Q: What does ML-r2SCAN give for Y₃Rh₅Ga₂ (P4/mbm, tetragonal)?
A: The estimated band gap is 0.00 eV.

Q: What does ML-r2SCAN give for Y₃InS₆ (Cmc2₁, orthorhombic)?
A: The hole mass is 1.03 m_e.